Sn3Ce4Ge3O20 (space group Pmm2), (051) surface by ML-r2SCAN -> specific surface energy 1.12 J/m2
YCo9Si2Ni26Rh (space group Imma), (110) face by ML-r2SCAN -> specific surface energy 2.26 J/m2
Ca6Ir intermetallic (space group R-3), (11-26) face by ML-r2SCAN -> specific surface energy 0.53 J/m2
titanium vanadium chromium nitride TiVCrN (space group P4/nmm), (111) face by ML-r2SCAN -> specific surface energy 2.33 J/m2
Mg6Pt2In intermetallic (space group Immm), (031) face by ML-r2SCAN -> specific surface energy 0.91 J/m2
InAl3As4 (space group P-43m), (100) surface by ML-r2SCAN -> specific surface energy 1.04 J/m2
Pt8Tc intermetallic (space group C2/m), (201) face by ML-r2SCAN -> specific surface energy 1.91 J/m2
SrGeB2O6 (space group R-3), (10-10) face by ML-r2SCAN -> specific surface energy 0.94 J/m2